ML-r²SCAN with HSE06 band edges gives the VIr3/InAlP2 (001) contact (remark: this method failed a lab check) an n-type Schottky barrier height of 1.06 eV.
ML-r²SCAN with HSE06 band edges gives RhPb on 3C-SiC(001) (remark: this method failed a lab check) an n-type Schottky barrier height of 0.76 eV.
ML-r²SCAN with HSE06 band edges predicts that the W2B/ZnO (0001) contact (remark: this method failed a lab check) has an n-type Schottky barrier height of -0.57 eV.
ML-r²SCAN with HSE06 band edges gives the HfRh/CdZnTe2 (001) contact (remark: this method failed a lab check) an n-type Schottky barrier height of 0.59 eV.
ML-r²SCAN with HSE06 band edges gives the TiGa3/H-terminated diamond (110) contact (remark: this method failed a lab check) an n-type Schottky barrier height of 4.91 eV.
ML-r²SCAN with HSE06 band edges gives the RhGe/O-terminated diamond (100) contact (remark: this method failed a lab check) an n-type Schottky barrier height of 3.21 eV.
ML-r²SCAN with HSE06 band edges predicts that WC on InGaAs2(001) (remark: this method failed a lab check) has an n-type Schottky barrier height of -0.11 eV.
ML-r²SCAN with HSE06 band edges predicts that the Zr2Pd/CdTe (110) contact (remark: this method failed a lab check) has an n-type Schottky barrier height of -0.09 eV.
ML-r²SCAN with HSE06 band edges gives the ReSi/AlN (000-1) contact (remark: this method failed a lab check) an n-type Schottky barrier height of 1.81 eV.
ML-r²SCAN with HSE06 band edges predicts that the Nb2AlC/Cd2SeTe (001) contact (remark: this method failed a lab check) has an n-type Schottky barrier height of -0.08 eV.
ML-r²SCAN with HSE06 band edges predicts that the OsO2/AlGaAs2 (001) contact (remark: this method failed a lab check) has an n-type Schottky barrier height of 1.21 eV.
ML-r²SCAN with HSE06 band edges gives the HfGa3/BP (001) contact (remark: this method failed a lab check) an n-type Schottky barrier height of 0.99 eV.
ML-r²SCAN with HSE06 band edges predicts that the YAg/β-Ga2O3 (-201) contact (remark: this method failed a lab check) has an n-type Schottky barrier height of -0.26 eV.
ML-r²SCAN with HSE06 band edges predicts that the TiRh3/SiGe (100) contact (remark: this method failed a lab check) has an n-type Schottky barrier height of 0.73 eV.
ML-r²SCAN with HSE06 band edges predicts that Hf5Sn3 on Si(111) (remark: this method failed a lab check) has an n-type Schottky barrier height of 0.40 eV.
ML-r²SCAN with HSE06 band edges predicts that the CoSn2/AlAs (110) contact (remark: this method failed a lab check) has an n-type Schottky barrier height of 0.94 eV.
ML-r²SCAN with HSE06 band edges predicts that the Sc3CoC4/F-terminated diamond (111) contact (remark: this method failed a lab check) has an n-type Schottky barrier height of 0.95 eV.
ML-r²SCAN with HSE06 band edges predicts that Ta3Au on ZnO(10-10) (remark: this method failed a lab check) has an n-type Schottky barrier height of -0.22 eV.
ML-r²SCAN with HSE06 band edges predicts that the Zr3Cu4Si2/Ga2AsP (001) contact (remark: this method failed a lab check) has an n-type Schottky barrier height of 0.93 eV.
ML-r²SCAN with HSE06 band edges predicts that the OsO2/GaSb (110) contact (remark: this method failed a lab check) has an n-type Schottky barrier height of 0.35 eV.
ML-r²SCAN with HSE06 band edges gives the V2AlC/diamond (111) contact (remark: this method failed a lab check) an n-type Schottky barrier height of 4.35 eV.
ML-r²SCAN with HSE06 band edges gives the NiGa/AlN (10-10) contact (remark: this method failed a lab check) an n-type Schottky barrier height of 2.82 eV.
ML-r²SCAN with HSE06 band edges gives Ta2AlC on GaP(001) (remark: this method failed a lab check) an n-type Schottky barrier height of 0.92 eV.
ML-r²SCAN with HSE06 band edges predicts that the CoSn2/AlGaAs2 (001) contact (remark: this method failed a lab check) has an n-type Schottky barrier height of 1.00 eV.